Surrogate-model predictions

ML-predicted r²SCAN+rVV10 run on Nb3Si2(110)/Ca3SiO(100) interface (remark: this method failed a lab check: work of separation) finished: work of separation = 2.01 J/m2
ML-predicted r²SCAN+rVV10 run on PtGe2(110)/CaHI(001) interface (remark: this method failed a lab check: work of separation) finished: work of separation = 0.21 J/m2
ML-predicted r²SCAN+rVV10 run on Pm-3m TiRu(100) on Fm-3m Rh(100) finished: work of separation = 6.03 J/m2
ML-predicted r²SCAN+rVV10 run on Fm-3m TaC(100) on I-42d CuAlSe2(110) (remark: this method failed a lab check: work of separation) finished: work of separation = 0.85 J/m2
ML-predicted r²SCAN+rVV10 run on TbHg(100)/B6P(10-11) interface (remark: this method failed a lab check: work of separation) finished: work of separation = 3.59 J/m2
ML-predicted r²SCAN+rVV10 run on P63/mmc VP(10-10) on Pm-3m SrTl(100) finished: work of separation = 1.68 J/m2
ML-predicted r²SCAN+rVV10 run on Na(110) on VN(001) (rock salt structure) (remark: this method has passed no lab check, and failed one on pairs that react) finished: work of separation = 0.91 J/m2
ML-predicted r²SCAN+rVV10 run on Ru(0001)/GaPO4(0001) interface (remark: this method failed a lab check: work of separation) finished: work of separation = 2.22 J/m2
ML-predicted r²SCAN+rVV10 run on Pm-3m LaSn3(111) on Fm-3m K2S(111) (remark: this method failed a lab check: work of separation) finished: work of separation = 0.28 J/m2
ML-predicted r²SCAN+rVV10 run on Pd4S(001)/SnO(001) interface (remark: this method failed a lab check: work of separation) finished: work of separation = 2.14 J/m2
ML-predicted r²SCAN+rVV10 run on ZrB2(10-11)/Al(100) interface finished: work of separation = 2.7 J/m2
ML-predicted r²SCAN+rVV10 run on P-43m Cu3TaSe4(110) on Fm-3m KBr(100) finished: work of separation = 0.38 J/m2